Surrogate-model predictions

| compound | space group | case | functional | remark | result |
|---|---|---|---|---|---|
| 4H-silicon carbide | - | Nᵢ–Sn_Si | surrogate HSE06 hybrid DFT | - | E_bind (Fermi level in the middle of the gap, > 0 is attractive) -0.21 eV |
| hafnon (hafnium silicate) | - | P_Si–Mg_Hf | ML-predicted HSE06 hybrid DFT | - | E_bind (Fermi level at the conduction band minimum, > 0 is attractive) -2.12 eV |
| ZB gallium arsenide | - | Liᵢ–Ti_Ga | surrogate HSE06 hybrid DFT | - | E_bind (Ti_Ga× + Liᵢ• -> (Ti_Ga-Liᵢ)•, > 0 is attractive) 0.05 eV |
| alpha-quartz silica | #154 | Liᵢ–F_O | ML-estimated HSE06 hybrid DFT | shallow levels aren't counted | (0/+2) transition level above the valence band 3.75 eV |
| bixbyite indium oxide | - | Sc_In–Ge_In | estimated HSE06 hybrid DFT | shallow levels aren't counted | (+1/+2) double donor level above the valence band 0.24 eV |
| wurtzite AlN | P63mc | Ba on Al's site next to La on Al's site | ML-HSE06 hybrid DFT | shallow levels aren't counted | (+1/+2) double donor level above the valence band 0.3 eV |
| m-hafnium oxide | - | Si_Hf–Li_Hf | ML-estimated HSE06 hybrid DFT | - | E_bind (Li_Hf• + Si_Hf× -> (Li_Hf-Si_Hf)•, > 0 is attractive) 1.28 eV |
| B4 zinc oxide | - | Cuᵢ–In_Zn | ML-HSE06 hybrid DFT | shallow levels aren't counted | (0/+2) transition level above the valence band 2.52 eV |
| diamond cubic Si | Fd-3m | interstitial F next to interstitial Fe | ML-HSE06 hybrid DFT | - | E_bind (Fermi level at the conduction band minimum, > 0 is attractive) 0.59 eV |
| monoclinic zirconia | - | V_Zr–Ca_Zr | estimated HSE06 hybrid DFT | - | E_bind (Ca_Zr× + V_Zr× -> (Ca_Zr-V_Zr)×, > 0 is attractive) 1.23 eV |
| titanium dioxide (TiO₂) | #136 | vacancy-assisted diffusion of substitutional Ta on Ti sites, rutile, 3- charge state | ML-r2SCAN meta-GGA | - | migration barrier 2.43 eV |
| Al2O3 | R-3c | As migration by the interstitial mechanism, corundum, charge +3 | estimated r2SCAN meta-GGA | - | migration barrier 2.91 eV |
| wurtzite GaN | P63mc | Cu on Ga's site next to interstitial Cu | surrogate HSE06 hybrid DFT | - | E_bind (Cu_Ga× + Cuᵢ• -> (Cu_Ga-Cuᵢ)•, > 0 is attractive) 1.62 eV |
| MgO | Fm-3m | In on Mg's site next to a vacancy of Mg | ML-predicted HSE06 hybrid DFT | shallow levels aren't counted | acceptor ionization energy (-1/0) 0.74 eV |
| cubic scandium oxide | #206 | Hᵢ–Zr_Sc | estimated HSE06 hybrid DFT | - | E_bind (neutral pair from neutral constituents, > 0 is attractive) 3.61 eV |
| β-Si3N4 | P63/m | Sn on Si's site next to a vacancy of N | surrogate HSE06 hybrid DFT | - | E_bind (neutral pair from neutral constituents, > 0 is attractive) 1.97 eV |
| ordered Hf₀.₅Zr₀.₅O₂ | #7 | Fᵢ–Ge_Zr, an ordered alloy | ML-HSE06 hybrid DFT | shallow levels aren't counted | (0/+1) donor level above the valence band 0.72 eV |
| α-quartz GeO2 | P3121 | Sr on Ge's site next to a vacancy of O | ML-predicted HSE06 hybrid DFT | - | E_bind (Sr_Ge′ + V_O•• -> (Sr_Ge-V_O)•, > 0 is attractive) 3.63 eV |
| zinc-blende Si₀.₅Ge₀.₅ | - | Mnᵢ–Kᵢ, an ordered alloy | estimated HSE06 hybrid DFT | - | E_bind (Kᵢ• + Mnᵢ× -> (Kᵢ-Mnᵢ)•, > 0 is attractive) 0.24 eV |
| Ge | Fd-3m | Si migration by the interstitial mechanism, diamond-cubic, charge 0 | ML-r2SCAN meta-GGA | - | migration barrier 0.61 eV |
| h-boron nitride | - | C_B–Ag_B | ML-estimated HSE06 hybrid DFT | - | E_bind (neutral pair from neutral constituents, > 0 is attractive) 3.85 eV |
| wurtzite beryllium oxide | #186 | Mo_Be–Ga_Be | ML-estimated HSE06 hybrid DFT | - | E_bind (Ga_Be• + Mo_Be•• -> (Ga_Be-Mo_Be)•••, > 0 is attractive) -1.44 eV |
| α-calcium fluoride | - | In_Ca–I_F | ML-estimated HSE06 hybrid DFT | shallow levels aren't counted | (+3/+4) transition level below the conduction band 9.04 eV |
| gallium phosphide (GaP) | #216 | migration of the Sb interstitial, zinc-blende, neutral charge state | ML-estimated r2SCAN meta-GGA | - | migration barrier 0.72 eV |
| A-lanthanum oxide | - | Ti_La–N_O | ML-estimated HSE06 hybrid DFT | shallow levels aren't counted | acceptor ionization energy (-1/0) 4.02 eV |
| yttrium oxyfluoride (YOF) | #166 | migration of the N interstitial, rhombohedral, 1- charge state | surrogate r2SCAN meta-GGA | - | migration barrier 1.49 eV |
| indium phosphide (InP) | #216 | vacancy-assisted diffusion of substitutional I on P sites, zinc-blende, 1+ charge state | ML-estimated HSE06 hybrid DFT | - | migration barrier 2.56 eV |
| rutile SnO2 | P42/mnm | Ni on Sn's site next to Si on Sn's site | surrogate HSE06 hybrid DFT | - | E_bind (Ni_Sn′′ + Si_Sn× -> (Ni_Sn-Si_Sn)′′, > 0 is attractive) 0.2 eV |
| cubic yttrium oxide | #206 | W_Y–Si_Y | surrogate HSE06 hybrid DFT | shallow levels aren't counted | (-2/-1) double acceptor level above the valence band 5.14 eV |